Rough figures, taken from calculations and perturbed at random

When a C_O substitution paired with Sr on the Hf site in Hf0.5Zr0.5O2 in hafnia's polar orthorhombic form, with Hf and Zr in alternate (001) planes is calculated with approximate HSE06 (remark: the host may rearrange around C_O–Sr_Hf(+2); the host may rearrange around C_O(+4)), the binding energy (positive if they attract) (C_O(+4) + Sr_Hf(-2) → C_O–Sr_Hf(+2)) is 1.63 eV.

We ran approximate HSE06 on a nearest-neighbor pair of Zr in place of one Sc atom and a F_O substitution in cubic Sc2O3 and found that its energy gain upon F_O(+1) + Zr_Sc(+1) → F_O–Zr_Sc(+2) is -0.6 eV.

We ran approximate HSE06 on a Si atom occupying a Ga site paired with Zn on the Ga site in wurtzite GaN in P63mc and found that its binding energy when E_F lies at mid-gap is 0.64 eV.

When Pt on the Si sublattice and the Bi-on-Si substitution on neighbouring sites in diamond cubic Si in Fd-3m is calculated with approximate HSE06, the binding energy (attraction positive) for Bi_Si(+1) + Pt_Si(0) → Bi_Si–Pt_Si(+1) is 0.38 eV.

When nitrogen in place of one sulfur atom next to oxygen on the sulfur site in 2H-MoS2 in P63/mmc is calculated with approximate HSE06, the binding energy (positive if they attract) (Fermi level at mid-gap) is 0.36 eV.

When a complex of Mg substituting for Ga and a vacancy on the P site in zinc-blende GaP is calculated with approximate HSE06 (remark: v_P can rearrange into a lower defect), the charge-conserving binding energy for Mg_Ga(-1) + v_P(+3) → Mg_Ga–v_P(+2) is 1.51 eV.

When Al on Zn's site next to Cu on Zn's site in wurtzite ZnO in P63mc is calculated with approximate HSE06, the binding energy (positive if they attract) (Al_Zn(+1) + Cu_Zn(0) → Al_Zn–Cu_Zn(+1)) is -0.01 eV.

We ran approximate HSE06 on H at an interstitial site with one Ti atom in place of a host Mg atom as its nearest neighbour in rock-salt MgO and found that its charge-conserving binding energy for Ti_Mg(+1) + H_i(+1) → Ti_Mg–H_i(+2) is -0.54 eV.